Approximate values from a learned model for known or invented materials

Crystal  Space group  Theory  Result
BaWO4 (barium tungsten oxide)  I4_1/a  ML-DFT-r2SCAN  hole effective mass mh* 5 mₑ
C18H12ClN2O2Ti  P-1  ML-r2SCAN+rVV10  hole effective mass mh* 13 mₑ
CaGa2TeO6  P2  ML-DFT-r2SCAN  hole effective mass mh* 5 mₑ
Sr3MnN3  Cmcm  ML-DFT-r2SCAN  hole effective mass mh* 1.9 mₑ
Rb2AgCl  Cmcm  ML-r2SCAN+rVV10  hole effective mass mh* 0.6 mₑ
Y2AgAuS4  P-6m2  ML-r2SCAN, averaged at 300 K, over all directions  ⟨mh*⟩ 1.0 mₑ
C30H30N2O16Gd2  P-1  ML-r2SCAN+rVV10  hole effective mass mh* 16 mₑ
Rb3VSe4  I-43m  ML-r2SCAN, averaged at 300 K, over all directions  ⟨mh*⟩ 1.7 mₑ
KGe3AsP2  Pnma  ML-r2SCAN+rVV10  hole effective mass mh* 0.8 mₑ
AgZnGaTe3  C222_1  ML-DFT-r2SCAN  hole effective mass mh* 0.5 mₑ
CsZr2Br9  P2/c  ML-r2SCAN+rVV10  hole effective mass mh* 4 mₑ
Cs2SnIBr5  I4mm  ML-r2SCAN+rVV10  hole effective mass mh* 1.3 mₑ
Sn3TeS8  R-3m  ML-r2SCAN+rVV10  hole effective mass mh* 0.9 mₑ
C17H8I2O3  C2/c  ML-r2SCAN+rVV10  hole effective mass mh* 5 mₑ
NaCuSe2  Pnnm  ML-r2SCAN+rVV10  hole effective mass mh* 1.3 mₑ
ScGa3S6  R3  ML-DFT-r2SCAN  hole effective mass mh* 1.0 mₑ